README: all listed values are machine-learned estimates of what the stated method would give and should not be cited as calculations or measurements. Some random noise has been added.

The binding energy of the complex (neutral defects, positive means attraction) that estimated HSE06 assigns to a Hf-on-Sn substitution adjacent to a F-on-O substitution in α-SnO is -0.1 eV.
The value we adopt for the estimated HSE06 E_bind (positive means attraction) for neutral pair from neutral constituents of Mg_Si–O_i in zinc-blende Si0.5Ge0.5 (compositionally ordered alloy) is 0.8 eV.
Here the complex binding energy (positive if bound) for neutral pair from neutral constituents for Si_O–Cl_O in hexagonal La2O3 (P-3m1) is given by estimated HSE06 as 1.5 eV.
In the case of a molybdenum–gold defect pair (Mo_i–Au_i) in rutile TiO2, the binding energy of the complex for neutral defects (positive if bound) from estimated HSE06 is about 1.8 eV.
The table lists the estimated r²SCAN+rVV10 interfacial work of separation (both surfaces relaxed, impurity retained by the one that binds it more strongly) for the RuAl(110)/ZrO₂(111) (baddeleyite structure) stack with N at a dose of 1.0e15 cm^-2 between the layers (remark: this method failed a lab check: a work of adhesion's change between two substrates) as 0.8 J/m^2.
In the case of a single Ag adatom and the O adatom side by side in 1L MoTe₂, the neutral complex binding energy from estimated HSE06 is 0.78 eV.
Next is the vacancy-centred In3AsV cluster in diamond cubic Si (Fd-3m) (remark: all defects neutral), where estimated HSE06 puts the total binding energy at about 6.61 eV.
The estimated r2SCAN data give the interfacial dopant segregation energy for the Er (hcp)/Si(110) interface with substitutional N on the Si site (remark: an idealized interface) as -3.42 eV.
Result for the Co–Mg complex (Co_Ge–Mg_Ge) in diamond-cubic Ge, estimated HSE06 level, pairing energy (neutral defects, > 0 is attractive): 0.5 eV.
Next is interstitial Pd at the interface that Si(110) forms with Mg (hcp) (remark: an idealized interface), where estimated r2SCAN puts the dopant segregation energy (positive if the dopant prefers the semiconductor interior to every interface site) at -2.23 eV.
Estimated r²SCAN+rVV10 | the Pt(001)/LiTaO₃(10-10) (lithium niobate structure) interface with 9.2 atoms/nm² of Cl (remark: this method failed a lab check: a work of adhesion's change between two substrates) | work of separation | 0.6 J/m^2
